According to ML-r2SCAN, a neutral N vacancy in InTiN2 in R-3m (N-rich) has a ΔE_f of 0.8 eV.
At the ML-r2SCAN level, the neutral copper vacancy in rhombohedral Cl2Cu3Ga in #166 (copper-rich environment) shows a ΔE_f of 0.1 eV.
According to ML-r2SCAN, a neutral Y vacancy in YNiGe in Pnma (Y-rich) has a ΔE_f of 3.8 eV.
At the ML-r2SCAN level, a neutral Ga vacancy in YGa2Pt2 in I4/mmm (Ga-rich) shows a ΔE_f of 1.3 eV.
At the ML-HSE06+D3 level, the neutral sulfur vacancy in monoclinic TlLa2In3S9 in #11 (sulfur-rich environment) shows a ΔE_f of 0.8 eV.
At the ML-r2SCAN level, the neutral oxygen vacancy in orthorhombic Sr7Np2SO14 in #55 (oxygen-rich environment) shows a ΔE_f of 3.4 eV.
According to ML-r2SCAN, the neutral nickel vacancy in tetragonal CoNi4Pd3 in #139 (nickel-rich environment) has a ΔE_f of 1.2 eV.
At the ML-r2SCAN level, a neutral Se vacancy in Tl2WSe4 in C2 (Se-rich) shows a ΔE_f of 2.3 eV.
At the ML-PBEsol level, the neutral zirconium vacancy in tetragonal ZrGeSb in #129 (zirconium-rich environment) shows a ΔE_f of 4.3 eV.
At the ML-r2SCAN level, a neutral Mn vacancy in MnFe2NiGa4 in R-3m (Mn-rich) shows a ΔE_f of 0.0 eV.
At the ML-r2SCAN level, the neutral oxygen vacancy in triclinic V3TeO7 in #2 (oxygen-rich environment) shows a ΔE_f of 3.3 eV.
At the ML-r2SCAN level, the neutral cerium vacancy in orthorhombic CePtGa in #62 (cerium-rich environment) shows a ΔE_f of 3.2 eV.
At the ML-HSE06+D3 level, the neutral tellurium vacancy in monoclinic Tl2CuCdScTe4 in #8 (tellurium-rich environment) shows a ΔE_f of 2.2 eV.
According to ML-r2SCAN, a neutral P vacancy in Rb2Pa(PO4)2 in P-3 (P-rich) has a ΔE_f of 6.1 eV.
At the ML-r2SCAN level, the neutral germanium vacancy in monoclinic PdGeAs2 in #14 (germanium-rich environment) shows a ΔE_f of 1.5 eV.
According to ML-r2SCAN+rVV10, the neutral tellurium vacancy in rhombohedral GaSnTe in #166 (tellurium-rich environment) has a ΔE_f of 2.6 eV.
At the ML-r2SCAN+U level, a neutral O vacancy in Sm2MoO6 in C2/c (O-rich) shows a ΔE_f of 4.1 eV.
According to ML-r2SCAN, the neutral oxygen vacancy in tetragonal LuRuAsO in #129 (oxygen-rich environment) has a ΔE_f of 6.1 eV.
At the ML-r2SCAN level, a neutral Ti vacancy in Ti3Ga2 in P63/mmc (Ti-rich) shows a ΔE_f of 2.1 eV.
According to ML-r2SCAN, the neutral nitrogen vacancy in monoclinic Li12Mg3Hf2Zr7N18 in #8 (nitrogen-rich environment) has a ΔE_f of 4.1 eV.
At the ML-r2SCAN level, the neutral nitrogen vacancy in rhombohedral ordered Hf0.25Ti0.75N in #166 (nitrogen-rich environment) shows a ΔE_f of 3.1 eV.
At the ML-r2SCAN level, a neutral La vacancy in La3Mg4Ni4 in Immm (La-rich) shows a ΔE_f of 2.6 eV.
At the ML-r2SCAN level, the neutral oxygen vacancy in trigonal PbFe2O6 in #162 (oxygen-rich environment) shows a ΔE_f of 1.1 eV.
According to ML-r2SCAN, the neutral palladium vacancy in hexagonal Sn3Pd7Ag8 in #189 (palladium-rich environment) has a ΔE_f of 0.8 eV.
At the ML-r2SCAN+U level, the neutral fluorine vacancy in hexagonal manganese(II) fluoride (MnF2) in #186 (fluorine-rich environment) shows a ΔE_f of 6.0 eV.
According to ML-r2SCAN, the neutral titanium vacancy in rhombohedral ordered Zr0.6Ti0.4C in #166 (titanium-rich environment) has a ΔE_f of 7.3 eV.
According to ML-r2SCAN, the neutral copper vacancy in rhombohedral Co4CuC4 in #160 (copper-rich environment) has a ΔE_f of 0.6 eV.
According to ML-r2SCAN+rVV10, the neutral selenium vacancy in monoclinic LiSbSe2 in #15 (selenium-rich environment) has a ΔE_f of 1.5 eV.
At the ML-r2SCAN+rVV10 level, the neutral tellurium vacancy in tetragonal ordered KGa0.5Al0.5Te2 in #82 (tellurium-rich environment) shows a ΔE_f of 2.3 eV.
According to ML-r2SCAN, the neutral tantalum vacancy in tetragonal Ta3Mn2Fe in #123 (tantalum-rich environment) has a ΔE_f of 2.9 eV.
At the ML-r2SCAN level, a neutral Li vacancy in Li4Br3F in Pmn21 (Li-rich) shows a ΔE_f of 4.9 eV.
According to ML-r2SCAN, the neutral nitrogen vacancy in trigonal ScNbN2 in #164 (nitrogen-rich environment) has a ΔE_f of 3.6 eV.